{"formula": "NiAl(110) on ZnO(10−10) (wurtzite structure)", "xc": "ML-r2SCAN+rVV10", "remark": "this method failed a lab check", "reversible work per unit area to separate the interface into two free surfaces [J m-2]": 1.67}
{"formula": "Sc (0001) on a Nb₂C (011̄1) substrate", "xc": "ML-r2SCAN+rVV10", "remark": "this method failed a lab check", "reversible work per unit area to separate the interface into two free surfaces [J m-2]": 3.56}
{"formula": "Os(0001) on Cu2O(111) (cuprite structure)", "xc": "ML-r2SCAN+rVV10", "remark": "this method failed a lab check", "reversible work per unit area to separate the interface into two free surfaces [J m-2]": 2.61}
{"formula": "Pb(111) on Sc2Si2O7(111) (thortveitite structure)", "xc": "ML-r2SCAN+rVV10", "remark": "this method failed a lab check", "reversible work per unit area to separate the interface into two free surfaces [J m-2]": 0.37}
{"formula": "Pd (001) on a CoSi₂ (111) substrate", "xc": "ML-r2SCAN+rVV10", "remark": "this method failed a lab check", "reversible work per unit area to separate the interface into two free surfaces [J m-2]": 4.32}
{"formula": "Cr (110) on a B-terminated ReB₂ (0001) substrate", "xc": "ML-r2SCAN+rVV10", "remark": "this method failed a lab check", "reversible work per unit area to separate the interface into two free surfaces [J m-2]": 4.34}
{"formula": "Ba (110) on an YPO₄ (100) substrate", "xc": "ML-r2SCAN+rVV10", "remark": "this method failed a lab check", "reversible work per unit area to separate the interface into two free surfaces [J m-2]": 0.81}
{"formula": "Al (001) on a SrO (001) substrate", "xc": "ML-r2SCAN+rVV10", "remark": "this method failed a lab check", "reversible work per unit area to separate the interface into two free surfaces [J m-2]": 0.97}